formula	symmetry	system	theory	remark	result
IrGa₃	P4₂/n, tetragonal	(121)-oriented surface, from the bulk band edges	ML-DFT (r2SCAN)	-	valence band maximum below the vacuum level 4.6 eV
film of Sr (001) on CdF₂ (110)	-	-	ML-r2SCAN+rVV10 with HSE06 band edges	-	n-type barrier height -0.2 eV
cubic Ti₂C (100)/cubic BAs (110) interface	-	-	ML-r2SCAN+rVV10 with HSE06 band edges	this method failed a lab check	n-type barrier height 1.2 eV
CuInF₅	C2/c, monoclinic	-	ML-DFT (r2SCAN)	-	shear modulus 32 GPa
ZnIn4O3F6	P-1	-	ML-r2SCAN, quasi-harmonic to first order	-	direction-averaged linear expansion coefficient αL(300 K) computed with the r2SCAN functional 13 ppm/°C
copper aluminum diselenide	I-42d, tetragonal	Se-on-Al antisite defect	ML-r2SCAN+rVV10 with HSE06 band edges	further charges may be stable	transition level ε(0/-1) measured from the VBM 1.1 eV
PuUV₃O₁₀	P1, triclinic	-	ML-r2SCAN+U	without LO-TO splitting	top zone-centre optical mode 734 cm^-1
La₆MgSi₂	P-62m, hexagonal	-	ML-DFT (r2SCAN)	-	shear modulus 19 GPa
Tc3W on amorphous HfO2	-	-	ML-DFT (r2SCAN)	a learned potential made the glass; this method failed a lab check	effective gate work function φm,eff 4.0 eV
AgScO2	P-3m1	-	ML-r2SCAN+rVV10	-	electron effective mass 0.6 m0
GaAs/In₀.₃₇₅Al₀.₆₂₅As₀.₄₃₇₅P₀.₅₆₂₅ interface, (001) orientation, at the in-plane lattice constant of ZnSe₀.₀₆₂₅Te₀.₉₃₇₅	-	-	ML-HSE06+SOC	this method failed a lab check	valence-band offset (GaAs minus In₀.₃₇₅Al₀.₆₂₅As₀.₄₃₇₅P₀.₅₆₂₅) 0.6 eV
Zr₇Se	Fm-3m, cubic	-	ML-DFT (r2SCAN)	-	B0 99 GPa
Mn₃Ir₂Si	Fd-3m, cubic	(100)-oriented surface	ML-DFT (r2SCAN)	-	E_vac − EF 4.2 eV
triclinic In₄Sn₃O₁₂ (001) on a SnF₂ (111) [Fm-3m] substrate	-	-	ML-r2SCAN+rVV10 with HSE06 band edges	-	valence-band offset (In₄Sn₃O₁₂ minus SnF₂) -1.5 eV
amorphous Ga53Sn37In10 oxide	-	-	ML-r2SCAN+rVV10	a learned potential made the glass	Young's modulus (Y) 127 GPa
tribromoborane	R-3, rhombohedral	-	ML-hybrid DFT (HSE06)	-	high-frequency relative permittivity 3.0